Output of a DFT surrogate for known or invented materials (not first-principles results)

Calculations on LaIn(BO₃)₂ (C2) with ML-r2SCAN yield an effective mass of electrons of 0.6 m_e.